Estimated by a model fitted to DFT

[ML-predicted r2SCAN+rVV10] fcc platinum (100)/tetragonal Ta4N5 (100): work of separation = 3.86 J/m^2